Estimates, from a fitted model

# ML-estimated band-gap energy [eV]; ML-estimated Debye temperature θ_D [K]; ML-estimated bulk modulus [GPa]; ML-estimated electronic dielectric constant
Rb2SeI6 1.27 110 13.6 6.2
In1.39Ga0.61HgS4 2.18 220 57 6.6
Hf0.31Ti0.69Se2 (hafnium titanium selenide) 0.15 220 39.5 14
K3GaTe3 (potassium gallium telluride) 2.23 150 14.6 4.6
CeV2CrO8 (cerium vanadium chromium oxide) 1.82 410 91 4.4
GaCu0.9Tl0.1Se2 (gallium copper thallium selenide) 1.57 250 64 7.8
CrAsSe4 0.74 200 28.9 11
Cd0.98Y0.02O (cadmium yttrium oxide) 2.60 340 146 5.2
MgZn4Se5 (magnesium zinc selenide) 2.91 270 61 5.6
Ba3Sm0.2La0.8YS6 2.80 250 53 5.3
Mn0.29Mg0.71SiN2 4.35 770 177 4.1
Ba2GaTaO6 4.32 440 164 4.4
SnHgCuTbS4 1.46 220 55 7.8
La4Se7S 1.21 260 70 11
MgBr1.2F0.8 7.03 280 35.2 2.9
Na5EuW4O16 3.04 330 65 3.2
monoclinic Cs2Ga2B1.96Fe0.04O7 (space group P21/c) 4.32 280 48.2 2.6
Na3W0.2Mo0.8O4F 4.68 340 40.0 2.5
InBi2Se0.08S3.92F 1.39 220 46.3 10
Ge0.02Mn0.98Se 3.06 210 48.1 6.1
Na7PS6 3.11 290 27.2 3.5
Rb2Hg7In4Br6 (rubidium mercury indium bromide) 1.93 110 18.9 6.0
Dy2BaSe4 (dysprosium barium selenide) 2.17 220 56 6.2
Li0.5Zn0.62Ge1.5Ga0.38N3 3.30 590 152 4.8